Estimates, from a fitted model

For each compound: ML-estimated highest zone-centre phonon frequency [cm^-1]; ML-estimated room-temperature thermal conductivity [W/(m K)]; ML-estimated volume per atom [Å³]; ML-estimated bulk modulus B [gigapascals]; ML-estimated shear modulus [GPa]
BaI0.5Cl0.5F [#129]: 298 1.3 25.9 40.7 18.3
Ho0.9Nd0.1B5.7 [#221]: 1292 43 9.85 168 88
K2La2Zr3O10: 766 2.5 14.90 116 66
CeMnNO: 606 4.7 13.80 122 57
KSi2Au: 521 3.0 25.1 39.1 20.8
In0.09Ga0.91Sb: 227 11 29.0 56 31.5
BaTi(GeO3)3: 940 2.0 14.12 101 46.7
V3GeBrO6: 826 3.8 12.80 104 51
Ag2Pt2Nd: 210 36 18.89 120 41.6
Zr2Mg4Ge6SiO22: 991 3.4 12.38 140 58
K3CoO8: 924 1.6 14.92 33.5 13.8
GdCr3(NdO3)4: 705 2.8 12.21 180 93
Nd2FNi2: 281 12 18.85 80 27.4
K3AlS8: 541 1.1 25.3 20.7 10.5
Cs2MnP2O7: 1170 1.3 17.26 39.1 19.6
Cs2SnRu3Br15: 292 0.49 32.4 11.7 6.2